Estimated by a model fitted to DFT

ML-r²SCAN+rVV10 predicts that tetragonal MoO2(100) grown on rhombohedral Al2O3(11-23) (remark: this method failed a lab check: work of separation) has a work of interfacial separation of 1.65 J/m². ML-r²SCAN+rVV10 predicts that tetragonal W5Si3(101) grown on hexagonal SrAg5(10-10) has a work of interfacial separation of 2.3 J/m². ML-r²SCAN+rVV10 gives P4/mmm TaRu(101) on P63/mmc Lu(0001) a work of interfacial separation of 3.79 J/m². ML-r²SCAN+rVV10 gives the SrF2(111)–Zn(0001) interface (remark: this method failed a lab check: a work of adhesion's change between two substrates) a work of separation (WoS) of 0.32 J/m². ML-r²SCAN+rVV10 predicts that cubic YP(100) grown on emplectite BiCuS2(001) (remark: this method failed a lab check: work of separation) has a work of interfacial separation of 0.86 J/m². ML-r²SCAN+rVV10 predicts that the NbC(001)–CuZn(110) interface (remark: this method has passed no lab check, and failed one on pairs that react) has a work of separation (WoS) of 1.94 J/m². ML-r²SCAN+rVV10 gives monoclinic TaSe3(10-2) grown on orthorhombic Pt2Ge3(201) a work of interfacial separation of 0.96 J/m². ML-r²SCAN+rVV10 gives cubic ZrB12(100) grown on hexagonal Tc(10-10) a work of interfacial separation of 4.65 J/m². ML-r²SCAN+rVV10 predicts that Im-3m K(111) on Pm-3m VIr3(100) has a work of interfacial separation of 1.46 J/m². ML-r²SCAN+rVV10 predicts that Cmmm Ta5B6(010) on Pnma BeAl2O4(010) (remark: this method failed a lab check: work of separation) has a work of interfacial separation of 1.53 J/m². ML-r²SCAN+rVV10 predicts that P-3m1 Ta2C(0001) on R-3m PdCoO2(01-12) has a work of interfacial separation of 4.19 J/m². ML-r²SCAN+rVV10 gives trigonal Co2AlSi2(0001) grown on hexagonal Si3N4(0001) (remark: this method failed a lab check: work of separation) a work of interfacial separation of 3.23 J/m². ML-r²SCAN+rVV10 predicts that cubic PdCu3(100) grown on hexagonal Zr5Si3(10-10) has a work of interfacial separation of 3.93 J/m². ML-r²SCAN+rVV10 gives hcp Os(0001) grown on cubic HfC(100) a work of interfacial separation of 3.56 J/m². ML-r²SCAN+rVV10 gives I-42d CuInS2(101) on R-3m SrCN2(11-20) a work of interfacial separation of 1.21 J/m². ML-r²SCAN+rVV10 predicts that P-421c Pd4S(110) on Pm-3m Ti3InN(100) has a work of interfacial separation of 3.96 J/m².